These calculated values have been blurred a little, so none is exact

Within approximate DFT-HSE06, the Oᵢ–F_O pair in polar orthorhombic hafnium oxide (space group Pca2₁) (remark: the host may rearrange around F_O–O_i(+2); the host may rearrange around F_O–O_i(+1)) is found to have a transition level above valence band (+2/+1) of 0.63 eV.